Estimated by a model fitted to DFT

* N-terminated molybdenum mononitride (11−20) covered by titanium nitride (001): ML-r2SCAN+rVV10 (remark: this method has passed no lab check, and failed one on pairs that react) interface separation energy 1.65 J m-2
* TiRe(100)/tungsten carbide (11-20) stack: ML-r2SCAN+rVV10 work of separation per unit area 5.73 J m-2